Output of a DFT surrogate for real and hypothetical materials (not simulated directly)

We ran ML-r²SCAN on GdAgO3 [Pbcm] and found that its zero-point vibrational energy (ZPVE) is 57.5 meV atom⁻¹.